Estimated by a model fitted to DFT

{"formula": "orthorhombic RbO (001) deposited on monoclinic As2S3 (010)", "xc": "estimated r2SCAN+rVV10", "work per unit area to separate the interface into two free surfaces [J m⁻²]": 0.37}
{"formula": "cubic InSb (110) deposited on cubic KBr (110)", "xc": "estimated r2SCAN+rVV10", "work per unit area to separate the interface into two free surfaces [J m⁻²]": 0.44}
{"formula": "tetragonal CoSn2 (110) deposited on cubic ScSe (100)", "xc": "estimated r2SCAN+rVV10", "work per unit area to separate the interface into two free surfaces [J m⁻²]": 1.22}
{"formula": "La (001)/Ta2O5 (100)", "xc": "estimated r2SCAN+rVV10", "remark": "this method failed a lab check: a work of adhesion's change between two substrates", "reversible work per unit area to separate the interface into two free surfaces [J m⁻²]": 1.89}
{"formula": "Pm-3m CoAl(110) on Cmcm ZrSi2(021)", "xc": "estimated r2SCAN+rVV10", "work per unit area to separate the interface into two free surfaces [J m⁻²]": 3.34}
{"formula": "P4/mmm MnPt(001) on I4/mmm In(001)", "xc": "estimated r2SCAN+rVV10", "work per unit area to separate the interface into two free surfaces [J m⁻²]": 2.56}
{"formula": "tetragonal AgYTe2 (001) deposited on rhombohedral Ge4As2Te7 (0001)", "xc": "estimated r2SCAN+rVV10", "work per unit area to separate the interface into two free surfaces [J m⁻²]": 0.29}
{"formula": "Pnma SrNbO3(100) on I-42d ZnSnAs2(110)", "xc": "estimated r2SCAN+rVV10", "remark": "this method failed a lab check: work of separation", "work per unit area to separate the interface into two free surfaces [J m⁻²]": 1.62}
{"formula": "hexagonal HfB2 (10-11) deposited on orthorhombic Rh2S3 (010)", "xc": "estimated r2SCAN+rVV10", "remark": "this method failed a lab check: work of separation", "work per unit area to separate the interface into two free surfaces [J m⁻²]": 2.56}
{"formula": "cubic Pt (100) deposited on tetragonal W2B (101)", "xc": "estimated r2SCAN+rVV10", "work per unit area to separate the interface into two free surfaces [J m⁻²]": 5.88}
{"formula": "Fm-3m Cu(100) on Fm-3m YB12(110)", "xc": "estimated r2SCAN+rVV10", "work per unit area to separate the interface into two free surfaces [J m⁻²]": 3.58}
{"formula": "tetragonal TiAlN2 (001) [rock salt (100)] deposited on cubic K (100)", "xc": "estimated r2SCAN+rVV10", "work per unit area to separate the interface into two free surfaces [J m⁻²]": 0.38}
{"formula": "I4/mmm ZrAl3(001) on Pm-3m BaSnO3(100)", "xc": "estimated r2SCAN+rVV10", "remark": "this method failed a lab check: work of separation", "work per unit area to separate the interface into two free surfaces [J m⁻²]": 2.97}
{"formula": "cubic LaMg3 (111) deposited on hexagonal WSe2 (0001)", "xc": "estimated r2SCAN+rVV10", "remark": "this method failed a lab check: work of separation", "work per unit area to separate the interface into two free surfaces [J m⁻²]": 0.89}
{"formula": "monoclinic TaTe2 (20-1) deposited on tetragonal MgF2 (100)", "xc": "estimated r2SCAN+rVV10", "remark": "this method failed a lab check: work of separation", "work per unit area to separate the interface into two free surfaces [J m⁻²]": 0.21}
{"formula": "hexagonal Zr (0001) deposited on tetragonal Co2B (101)", "xc": "estimated r2SCAN+rVV10", "work per unit area to separate the interface into two free surfaces [J m⁻²]": 4.72}
{"formula": "cubic Fe (100) deposited on hexagonal Al5C3N (0001)", "xc": "estimated r2SCAN+rVV10", "remark": "this method failed a lab check: work of separation", "work per unit area to separate the interface into two free surfaces [J m⁻²]": 2.65}
{"formula": "cubic Rh (100) deposited on orthorhombic FeB (110)", "xc": "estimated r2SCAN+rVV10", "work per unit area to separate the interface into two free surfaces [J m⁻²]": 4.5}
{"formula": "hexagonal Ru7B3 (0001) deposited on cubic AlP (111)B", "xc": "estimated r2SCAN+rVV10", "remark": "this method failed a lab check: work of separation", "work per unit area to separate the interface into two free surfaces [J m⁻²]": 3.81}
{"formula": "cubic SrO (100) deposited on cubic Rb2SnCl6 (100)", "xc": "estimated r2SCAN+rVV10", "work per unit area to separate the interface into two free surfaces [J m⁻²]": 0.24}
{"formula": "hexagonal ZrTe (10-10) deposited on monoclinic CuAl (001)", "xc": "estimated r2SCAN+rVV10", "work per unit area to separate the interface into two free surfaces [J m⁻²]": 1.13}
{"formula": "Fddd SrN6(011) on Imma BaPbO3(001)", "xc": "estimated r2SCAN+rVV10", "work per unit area to separate the interface into two free surfaces [J m⁻²]": 1.07}
{"formula": "cubic ZrN (100) deposited on orthorhombic Ta5B6 (010)", "xc": "estimated r2SCAN+rVV10", "work per unit area to separate the interface into two free surfaces [J m⁻²]": 4.46}
{"formula": "cubic ErSb (100) deposited on trigonal Sb2Te (0001)", "xc": "estimated r2SCAN+rVV10", "work per unit area to separate the interface into two free surfaces [J m⁻²]": 0.53}